Estimates, from a fitted model

Table. ML-estimated fundamental gap [eV].
NdTaCa2O6 (P21/c, no. 14) = 4.5
SO2.94Se0.06 (Pnma, no. 62) = 5.5
Ho2Te3 (diholmium tritelluride) = 1.0
Ag0.65Bi0.45Al0.04I1.96 = 1.6
K8TiMo6O24 = 3.5
Sb1.84Lu0.16Te3 = 0.31
Sc3InS6 = 2.0
EuIn2CoGe4Ir3 = 0.21
BS3 = 2.6
Sn3P3Ir = 0.68
Ca3Co2MoO9 = 1.3
Ta2Tl4O11 = 2.4
Bi0.96K0.04FeO3 = 2.2
HoP0.06N0.94 = 1.7
Ti0.97Mn0.03SeO = 0.51
LiEuIn4BiSe9 = 1.3